## Ba8Co2Au [No. 12]
ML-r²SCAN+rVV10 results
cohesive energy: 2.86 eV/atom

## SiSc2Au3 [No. 164]
ML-r2SCAN results
cohesive energy: 4.50 eV/atom

## Y4InCBi [No. 63]
ML-r2SCAN results
cohesive energy: 4.87 eV/atom

## Zn2Be7S8 [No. 75]
ML-r2SCAN results
cohesive energy: 4.13 eV/atom

## Sc3Ru2Ag4 [No. 12]
ML-r2SCAN results
cohesive energy: 4.25 eV/atom

## Sr3O2Se [No. 156]
ML-r²SCAN+rVV10 results
cohesive energy: 5.05 eV/atom

## Mg3MoN4 [No. 42]
ML-r2SCAN results
cohesive energy: 4.63 eV/atom

## Sr2Sc3Zn15Ga20 [P4/mmm]
ML-r2SCAN results
cohesive energy: 2.58 eV/atom

## K2AsPH6O6F2 [No. 186]
ML-r2SCAN results
cohesive energy: 3.95 eV/atom

## Mg2ZrPd [No. 216]
ML-r2SCAN results
cohesive energy: 3.65 eV/atom

## Y2VPd3 [No. 69]
ML-r2SCAN results
cohesive energy: 4.87 eV/atom

## HfFe2Ni [No. 123]
ML-r2SCAN results
cohesive energy: 5.18 eV/atom

## La2Sc2Ge2O [No. 139]
ML-r2SCAN results
cohesive energy: 5.43 eV/atom

## Ti6NbZnPd4 [No. 123]
ML-r2SCAN results
cohesive energy: 4.76 eV/atom

## Cd5Ni10Se12S3 [No. 160]
ML-r²SCAN+rVV10 results
cohesive energy: 3.66 eV/atom

## NaSrRu2 [Amm2]
ML-r2SCAN results
cohesive energy: 3.60 eV/atom

## OsZn8Ge7As12Se4 [P1]
ML-r2SCAN results
cohesive energy: 3.11 eV/atom

## ScCrC2 [No. 194]
ML-r2SCAN results
cohesive energy: 6.07 eV/atom

## YScAl6In2 [No. 25]
ML-r2SCAN results
cohesive energy: 3.75 eV/atom

## Mn2Pd7Zn3 [No. 69]
ML-r2SCAN results
cohesive energy: 3.80 eV/atom

## Sc2SiGaC [No. 123]
ML-r2SCAN results
cohesive energy: 5.21 eV/atom

## RbAuCl6 [No. 2]
ML-r²SCAN+rVV10 results
cohesive energy: 2.52 eV/atom

## La6Ir3O [No. 36]
ML-r2SCAN results
cohesive energy: 5.92 eV/atom

## K2InGaPdO6 [C2/m]
ML-r2SCAN results
cohesive energy: 4.12 eV/atom